Machine-learning estimates, not calculations

crystal; functional; remark; work of separation W_sep [J/m²]
Ta(110) on a ZnF2(100) substrate; ML-predicted r2SCAN+rVV10; this method has passed no lab check, and failed one on pairs that react; 2.3
Rh(111) on a Ca-terminated CaZrO3(010) substrate; ML-predicted r2SCAN+rVV10; this method failed a lab check: a work of adhesion's change between two substrates; 1.4
Na(110) on NbC(001) (rock salt structure); ML-predicted r2SCAN+rVV10; this method has passed no lab check, and failed one on pairs that react; 0.9
Fm-3m Pd(111) on F-43m TiPtGe(110); ML-predicted r2SCAN+rVV10; this method failed a lab check: work of separation; 4.1
Pt2Si3(10-10)/AlB2-type YSi2(10-10) interface; ML-predicted r2SCAN+rVV10; -; 1.9
Pm-3m NbIr3(110) on C2/m Sr2Ru3O10(10-1); ML-predicted r2SCAN+rVV10; -; 4.3
KAgO(110)/GeS(001) interface; ML-predicted r2SCAN+rVV10; -; 0.4
VTc(100)/BaMg2Sb2(0001) interface; ML-predicted r2SCAN+rVV10; this method failed a lab check: work of separation; 2.3
Pbcn W2C(010) on P63/mmc Nb2GaC(0001); ML-predicted r2SCAN+rVV10; -; 5.4
CaS(100)/Ba4As2O(001) interface; ML-predicted r2SCAN+rVV10; -; 0.5
TaN(10-10) (P-6m2)/LaSn3(100) interface; ML-predicted r2SCAN+rVV10; -; 1.8
ScAl3N4(010) [wurtzite (11-20)]/MnTiO3(01-12) interface; ML-predicted r2SCAN+rVV10; -; 2.8
P42/mnm RuO2(110) on Fm-3m Co(111); ML-predicted r2SCAN+rVV10; -; 2.5
Im-3m Ta(110) on P21/c Ca3WO6(010); ML-predicted r2SCAN+rVV10; this method failed a lab check: work of separation; 2.4
Fm-3m Rh(110) on Cmcm FeAl6(100); ML-predicted r2SCAN+rVV10; -; 5.2
P6/mmm ScB2(10-11) on Pm-3m Cu3Au(111); ML-predicted r2SCAN+rVV10; -; 3
Fm-3m Ir(110) on Cmcm CaTi2O4(021); ML-predicted r2SCAN+rVV10; -; 4.4
CuAu(101) on a corundum-structured In2O3(01−12) substrate; ML-predicted r2SCAN+rVV10; this method failed a lab check: a work of adhesion's change between two substrates; 1.5
Ni2Si(101)/YGa2(0001) interface; ML-predicted r2SCAN+rVV10; -; 3.2
monoclinic MoO2(010)/Li2CeP2(0001) interface; ML-predicted r2SCAN+rVV10; this method failed a lab check: work of separation; 0.9
Ho(0001)/SrS(100) interface; ML-predicted r2SCAN+rVV10; this method failed a lab check: work of separation; 1
SrNb4O6(001)/CoF2(100) interface; ML-predicted r2SCAN+rVV10; this method failed a lab check: work of separation; 1.4
Nb2GaC(0001)/cubic SrZrO3(100) interface; ML-predicted r2SCAN+rVV10; this method failed a lab check: work of separation; 1.8
Mo(111)/PdCu3(100) interface; ML-predicted r2SCAN+rVV10; -; 3.8
hexagonal ZnS(0001)B/TlSbTe2(0001) interface; ML-predicted r2SCAN+rVV10; -; 0.3
Fm-3m LuN(100) on P21/m TiS3(10-1); ML-predicted r2SCAN+rVV10; -; 1
Ta2Si(112)/HfIr3(111) interface; ML-predicted r2SCAN+rVV10; -; 5.1
CuBSe2(103)/CaF2(110) interface; ML-predicted r2SCAN+rVV10; -; 0.4
Pd3Sn(110)/Gd2BiO2(001) interface; ML-predicted r2SCAN+rVV10; -; 3.2
I4/mmm WSi2(001) on Pm-3m ScAl3(100); ML-predicted r2SCAN+rVV10; -; 2.8
Ru2B3(10-10)/PtCoO2(11-20) interface; ML-predicted r2SCAN+rVV10; -; 3
NdHg(111)/BP(111)A interface; ML-predicted r2SCAN+rVV10; this method failed a lab check: work of separation; 2.6